| crystal | symmetry | method | B$_0$ [GPa] |
|---|---|---|---|
| Cu3 Si1 | No. 221 | ML-r²SCAN | 165 |
| Ta2CBi2 | R-3m | ML-r2SCAN+rVV10 | 67 |
| Ba1 Hg3 S4 | No. 166 | ML-r2SCAN+rVV10 | 35.9 |
| O8 P3 Tl1 | No. 185 | ML-r²SCAN | 41.8 |
| Hg1 Mn8 O48 Te8 Y7 | No. 1 | ML-r2SCAN+U | 144 |
| Nb1 Sn1 Zr1 | No. 129 | ML-GGA-PBEsol | 131 |
| Al7 B7 Hg4 O25 | No. 14 | ML-r²SCAN | 147 |
| Ca1 Ni2 O18 Ra6 W3 | No. 164 | ML-r²SCAN | 124 |